# Neural-network predictions for known or invented materials

According to ML-r2SCAN, triclinic Ba$_2$Se$_3$O$_8$ [P$\bar{1}$] has an ion-clamped dielectric constant of 3.02.
According to an ML model of the study of adsorption in HSE06+D4 (starting from r2SCAN's structures), a trigonal In$_2$ZnSiN$_4$(10$\bar{1}$2) slab [P3] has a S adsorption energy (HSE06+D4) of -1.16 eV.
At the ML-r2SCAN level, a rhombohedral PdRu$_3$Ag$_2$(01$\bar{1}$2) slab [R$\bar{3}$m] shows an electron work function of 4.59 eV.
At the ML-r2SCAN level, the RuAl/Si(110) interface shows a specific interfacial energy of 0.07 J/m2.
At the ML-r2SCAN+rVV10 level, Cmcm ZrSi2(010) on P42/mnm NiF2(100) (remark: this method failed a lab check) shows a work of separation W$_{sep}$ of 1.87 J/m2.
At the ML-r2SCAN level, a crystalline MoTiC$_2$ gate electrode on amorphous SiO$_2$ (remark: a learned potential made the glass) shows a rigid work of separation of 0.59 J/m2.
According to ML-r2SCAN, amorphous Mg$_7$Ga$_3$ (remark: a learned potential made the glass) has a formation energy E$_f$ of 0.00 eV atom⁻¹.
According to ML-r2SCAN+U, Ni4SnGeO8 [Immm] (at 300 K) has a κ$_L$ (isotopically pure) of 23.7 W/m-K.
At the ML-r2SCAN with hybrid band edges level, the amorphous Si$_{0.8}$Er$_{0.2}$O$_{1.9}$/WS$_2$ monolayer interface (remark: a learned potential made the glass; this method failed a lab check; 4f levels left out) shows a conduction-band offset (Si$_{0.8}$Er$_{0.2}$O$_{1.9}$ minus WS$_2$) of 2.43 eV.
At the ML-r2SCAN+U+rVV10 level, triclinic MoNiO$_4$ [P$\bar{1}$] shows an estimated VBM–CBM gap of 2.87 eV.
According to ML-r2SCAN, from the Fermi surface, orthorhombic Pd$_{10}$Ru$_2$Y [Cmcm] has a direction-averaged plasma frequency of 3.09 eV.
According to ML-r2SCAN+rVV10, Sb(0001) on top of Ti$_2$N(101) (remark: this method failed a lab check) has a work of separation W$_{sep}$ of 1.94 J/m2.
According to ML-r2SCAN+U, Sr2NbVO6 [I4/m] has an estimated VBM–CBM gap of 0.82 eV.
According to ML-r2SCAN with HSE06 band edges, Fe on Si's site in LiFeSi2O6 [C2/c] (in the growth that favours it most) (remark: further charges may be stable) has an energy of defect formation with the Fermi level at the gap centre of 1.24 eV.
According to ML-r2SCAN, a dilute Ta solute in Au [Fm-3m] has a heat of solution ΔH$_{sol}$ from the pure element of 0.41 eV.
At the ML-r2SCAN+rVV10 with HSE06 band edges level, BaCu$_2$O$_2$(001) covered by RbCl(110) shows a valence-band offset (RbCl minus BaCu$_2$O$_2$) of -3.24 eV.
According to ML-r2SCAN, HfPdCu [P-62c] has a modulus of rigidity (G) of 54 GPa.
According to ML-r2SCAN+rVV10, a film of Na$_2$O(111) on BaSnO$_3$(100) (remark: this method failed a lab check) has a work of separation W$_{sep}$ of 1.70 J/m2.
At the ML-r2SCAN level, a monoclinic Al$_3$GaW$_3$As$_2$(201) slab [C2] shows a surface energy of 1.68 J/m2.
According to ML-r2SCAN, amorphous Hf$_{32.1}$Pb$_7$O$_{40.2}$N$_{20.7}$ (remark: a learned potential made the glass) has a static relative permittivity ε$_r$ of 24.1.
At the ML-r2SCAN level, a tetragonal Al$_2$S$_3$(301) slab [I$\bar{4}$] shows a valence band maximum below the vacuum level of 6.64 eV.
According to ML-r2SCAN, quasi-harmonic to first order, tetragonal AlHg$_2$AgTe$_4$ [I$\bar{4}$2m] has a direction-averaged linear expansion coefficient α$_L$(300 K) computed with the r2SCAN functional of 6.4 ×10⁻⁶ K⁻¹.
At the ML-r2SCAN level, orthorhombic PtSi$_{23}$O$_{48}$ [Cmmm] shows a static ε$_r$ of 10.8.
According to ML-r2SCAN, orthorhombic CuRhHf [Cmcm] has a free-carrier plasma frequency of 4.33 eV.